Estimated by a model fitted to DFT

Mo3Si(100) on top of AlAsO4(10-12) was studied in ML-predicted r2SCAN+rVV10 (remark: this method failed a lab check: work of separation), where its ideal work of separation equals 2.78 J/m².
Pm-3m ZrRh3(100) on Cmc21 MoP2(010) was studied in ML-predicted r2SCAN+rVV10, where its ideal work of separation equals 4.01 J/m².
Zn2V2O7(021) on top of Y2O3(110) was studied in ML-predicted r2SCAN+rVV10, where its ideal work of separation equals 0.87 J/m².
C2/m NbSb2(001) on Pna21 MgGeN2(010) was studied in ML-predicted r2SCAN+rVV10 (remark: this method failed a lab check: work of separation), where its ideal work of separation equals 2.45 J/m².
Within ML-predicted r2SCAN+rVV10, Pmn21 Ag3PS4(100) on F-43m AgI(100) is found to have an ideal work of separation of 0.88 J/m².
ZrS(001) on top of Mo2C(111) was studied in ML-predicted r2SCAN+rVV10, where its ideal work of separation equals 2.08 J/m².
WN(10-10) on top of ZrN(100) was studied in ML-predicted r2SCAN+rVV10, where its ideal work of separation equals 2.44 J/m².
Within ML-predicted r2SCAN+rVV10, Im-3m V(100) on Im-3m Li(110) is found to have an ideal work of separation of 1.87 J/m².
Within ML-predicted r2SCAN+rVV10, BaSb2O6(11-20) on top of orthorhombic BaTiO3(100) is found to have an ideal work of separation of 1.14 J/m².
PtAl(100) on top of LiTa3O8(110) was studied in ML-predicted r2SCAN+rVV10 (remark: this method failed a lab check: work of separation), where its ideal work of separation equals 0.85 J/m².
Fm-3m Rh(100) on Pbam Ru5Si3(010) was studied in ML-predicted r2SCAN+rVV10, where its ideal work of separation equals 5.06 J/m².
Au(111) on top of NdSe(100) was studied in ML-predicted r2SCAN+rVV10, where its ideal work of separation equals 1.88 J/m².
CuAu3(110) on top of Cr3C2(001) was studied in ML-predicted r2SCAN+rVV10, where its ideal work of separation equals 3.09 J/m².
Within ML-predicted r2SCAN+rVV10, Ag5SbS4(110) on top of LiOH(001) is found to have an ideal work of separation of 0.18 J/m².
Within ML-predicted r2SCAN+rVV10, TmIn3(100) on top of V3S(110) is found to have an ideal work of separation of 2.41 J/m².
Pd7Se4(110) on top of KLaTe2(10-14) was studied in ML-predicted r2SCAN+rVV10 (remark: this method failed a lab check: work of separation), where its ideal work of separation equals 1.08 J/m².